Surrogate-model predictions for real and hypothetical materials (not first-principles results)

We ran ML-r2SCAN with HSE06's shift on amorphous Mg34B34La32 oxide (remark: a learned potential made the glass; this method failed a lab check) and found that its predicted Tauc gap is 5.96 eV.

We ran ML-r2SCAN meta-GGA on MgGa2N2 (R-3m) and found that its incompressibility is 154 GPa.

We ran ML-r2SCAN with HSE06's shift on glassy Si$_{17.4}$Al$_{10.8}$Ba$_{10.4}$O$_{61.4}$ (remark: a learned potential made the glass; this method failed a lab check) and found that its predicted Tauc gap is 6.16 eV.

When interstitial scandium diffusion in rhombohedral BiScS$_3$ (R3c) (ion charge: 3, path: the easiest) is calculated with ML-r2SCAN on a learned potential's paths, the activation barrier for hopping is 1.79 eV.

We ran ML-r2SCAN+rVV10 on the Pb (111)/MoSi$_2$ (110) (molybdenum disilicide structure) interface (remark: this method failed a lab check) and found that its interfacial cleavage energy is 1.45 J/m^2.

We ran ML-r2SCAN+rVV10 on amorphous Ga33Ge6Se61 (remark: a learned potential made the glass) and found that its modulus of elasticity in tension is 33.1 GPa.

We ran ML-HSE06 hybrid DFT on Sr2GdReO6 (C2/m) and found that its predicted VBM–CBM gap is 0.89 eV.

We ran ML-r2SCAN+U on SrTh2Pb3Se2O6 (P42/mbc) and found that its E$_f$ is -2.53 eV atom⁻¹.